# Approximate values from a learned model for real and hypothetical materials

Calculations on HgMg3S4 (I-42m) with ML-DFT (r2SCAN) yield a volume of 23.7 Å³/atom. With ML-r²SCANh, we obtain for ScAl2FeAs7 (P21) a volume of 19.4 Å³/atom.